formula & theory & remark & band offset CBM(GdAlO$_{3}$) − CBM(AlAs) [eV] \\
\hline
GdAlO$_{3}$(100)/AlAs(110) stack & ML-r2SCAN+rVV10 with HSE06 band edges & 4f levels left out & 1.26 \\